# Estimates from a network trained on simulations for materials that may not exist

[ML-r2SCAN+rVV10] amorphous Si79Mg21 oxynitride with 25% N (remark: a learned potential made the glass): mass density = 2.65 g/cm3
[ML-r2SCAN+rVV10] (SiO2)0.86(BaO)0.07(HfO2)0.07 glass (remark: a learned potential made the glass): mass density = 2.90 g/cm3
[ML-r2SCAN+rVV10] In4Si27Te40Se29 glass (remark: a learned potential made the glass): mass density = 4.15 g/cm3
[ML-r2SCAN+rVV10] amorphous Fe86Ga14 oxide (remark: a learned potential made the glass): mass density = 5.19 g/cm3
[ML-r2SCAN+rVV10] (SiO2)0.913(P2O5)0.054(La2O3)0.033 glass (remark: a learned potential made the glass): mass density = 2.50 g/cm3
[ML-r2SCAN+rVV10] amorphous Ca43Si32Al25 oxide (remark: a learned potential made the glass): mass density = 2.83 g/cm3
[ML-r2SCAN+rVV10] (In2O3)0.414(SnO2)0.328(Ga2O3)0.148(ZnO)0.109 glass (remark: a learned potential made the glass): mass density = 6.50 g/cm3
[ML-r2SCAN+rVV10] (Nb2O5)0.778(ZnO)0.148(B2O3)0.056(Ta2O5)0.019 glass (remark: a learned potential made the glass): mass density = 4.23 g/cm3
[ML-r²SCAN] glassy Fe90B10 (at.%) (remark: a learned potential made the glass): mass density = 7.49 g/cm3
[ML-r2SCAN+rVV10] (HfO2)0.667(La2O3)0.111(GeO2)0.164(Al2O3)0.058 glass (remark: a learned potential made the glass): mass density = 7.57 g/cm3
[ML-r2SCAN+rVV10] amorphous Si58Zr24Y18 oxynitride with 27% N (remark: a learned potential made the glass): mass density = 3.86 g/cm3
[ML-r2SCAN+rVV10] (SiO2)0.53(PbO)0.47 glass (remark: a learned potential made the glass): mass density = 5.52 g/cm3
[ML-r2SCAN+rVV10] amorphous P49In13Sb38 (remark: a learned potential made the glass): mass density = 4.97 g/cm3
[ML-r2SCAN+rVV10] (HfO2)0.674(ZrO2)0.29(Al2O3)0.036 glass (remark: a learned potential made the glass): mass density = 8.04 g/cm3
[ML-r2SCAN+rVV10] Bi29S71 glass (remark: a learned potential made the glass): mass density = 4.47 g/cm3
[ML-r2SCAN+rVV10] amorphous Si74Co12Al8B6 oxide (remark: a learned potential made the glass): mass density = 2.43 g/cm3
[ML-r2SCAN+rVV10] amorphous tantalum yttrium lead oxide (Y/(Ta+Y+Pb) = 0.31, Pb/(Ta+Y+Pb) = 0.11) (remark: a learned potential made the glass): mass density = 7.36 g/cm3
[ML-r2SCAN+rVV10] (MgO)0.681(HfO2)0.238(La2O3)0.081 glass (remark: a learned potential made the glass): mass density = 5.48 g/cm3
[ML-r2SCAN+rVV10] B0.78Ti0.22O1.469N0.094 glass (remark: a learned potential made the glass): mass density = 2.41 g/cm3
[ML-r2SCAN+rVV10] (Al2O3)0.328(HfO2)0.343(La2O3)0.164(SiO2)0.164 glass (remark: a learned potential made the glass): mass density = 5.47 g/cm3
[ML-r2SCAN+rVV10] (ZrO2)0.549(TiO2)0.198(Al2O3)0.099(HfO2)0.154 glass (remark: a learned potential made the glass): mass density = 5.52 g/cm3
[ML-r²SCAN] glassy Zr48Ga19P33 (remark: a learned potential made the glass): mass density = 5.89 g/cm3
[ML-r2SCAN+rVV10] (SiO2)0.74(Al2O3)0.105(BaO)0.155 glass (remark: a learned potential made the glass): mass density = 2.89 g/cm3
[ML-r2SCAN+rVV10] (HfO2)0.41(ZrO2)0.3(SiO2)0.29 glass (remark: a learned potential made the glass): mass density = 6.12 g/cm3